Machine-learning estimates for known or invented materials:

Pb6O4(CO3)(NO3) (Pmmn); ML-r2SCAN+rVV10; electron effective mass: 1.9 electron masses